ordered Sr0.25Ca0.75Ag (P4/mmm) / ML-r2SCAN meta-GGA / elastic stiffness constant C33: 55 GPa
Al4Cu5B2Pt3 (I4/mmm) / ML-r2SCAN meta-GGA / elastic stiffness constant C33: 250 GPa
Ag2HgPbO2S2 (C2) / ML-r2SCAN+rVV10 and r2SCAN / elastic stiffness constant C33: 64 GPa
Sb4P6Se4S6O5 (Fdd2) / ML-r2SCAN+rVV10 / elastic stiffness constant C33: 26 GPa
Y5Ag2Sb (Cmmm) / ML-r2SCAN+rVV10 / elastic stiffness constant C33: 85 GPa
Ti5Cu4Ga (Cc) / ML-r2SCAN meta-GGA / elastic stiffness constant C33: 212 GPa
Mg2CoGe2 (C2/m) / ML-r2SCAN meta-GGA / elastic stiffness constant C33: 148 GPa
MgNi3Al2 (P4/mmm) / ML-r2SCAN meta-GGA / elastic stiffness constant C33: 180 GPa
La3CoIr2Au (C2/m) / ML-r2SCAN meta-GGA / elastic stiffness constant C33: 117 GPa
Y4Co8Ga3Ge (R-3m) / ML-r2SCAN meta-GGA / elastic stiffness constant C33: 183 GPa
CoSnF7 (P-1) / ML-r2SCAN+U+rVV10 / elastic stiffness constant C33: 81 GPa
Zr2N2Po (P-3m1) / ML-r2SCAN meta-GGA / elastic stiffness constant C33: 237 GPa
Hf4Pd3Pt (Pmm2) / ML-r2SCAN meta-GGA / elastic stiffness constant C33: 232 GPa
Pd9MgBi2 (P4/mmm) / ML-r2SCAN meta-GGA / elastic stiffness constant C33: 188 GPa
Zr3Pd2 (P4/mbm) / ML-r2SCAN meta-GGA / elastic stiffness constant C33: 168 GPa
ZrNiAl11 (C2/m) / ML-r2SCAN meta-GGA / elastic stiffness constant C33: 154 GPa
Sr6AlGa6Au3 (Pbam) / ML-r2SCAN meta-GGA / elastic stiffness constant C33: 78 GPa
YAl3C3 (P63mc) / ML-r2SCAN meta-GGA / elastic stiffness constant C33: 342 GPa
Ni3V3O8 (R-3m) / ML-r2SCAN+U / elastic stiffness constant C33: 303 GPa
ScRuNi5 (P4/mmm) / ML-r2SCAN meta-GGA / elastic stiffness constant C33: 249 GPa
Pt5MgSi (P-4m2) / ML-r2SCAN meta-GGA / elastic stiffness constant C33: 294 GPa
PdSnGe (P21/m) / ML-r2SCAN meta-GGA / elastic stiffness constant C33: 124 GPa
Mn2Zr3O8 (P63mc) / ML-r2SCAN+U and HSE06 / elastic stiffness constant C33: 175 GPa
Y3RhLa2 (P4/mmm) / ML-r2SCAN meta-GGA / elastic stiffness constant C33: 59 GPa
BaRh2Zn3 (P6/mmm) / ML-r2SCAN meta-GGA / elastic stiffness constant C33: 170 GPa
SrZr5O11 (Cmcm) / ML-r2SCAN meta-GGA / elastic stiffness constant C33: 298 GPa
MnSb3(AsO4)6 (P-1) / ML-r2SCAN+U / elastic stiffness constant C33: 96 GPa
IrSb2MoO6 (R3) / ML-r2SCAN+U / elastic stiffness constant C33: 68 GPa
Sc5Ga3 (P63/mcm) / ML-r2SCAN meta-GGA / elastic stiffness constant C33: 118 GPa
Al3Si4Sb3 (Pc) / ML-r2SCAN+rVV10 / elastic stiffness constant C33: 118 GPa
Sr2Sc6SiAl (R-3m) / ML-r2SCAN meta-GGA / elastic stiffness constant C33: 92 GPa
Al8Ni2Ag3 (I4/mmm) / ML-r2SCAN meta-GGA / elastic stiffness constant C33: 173 GPa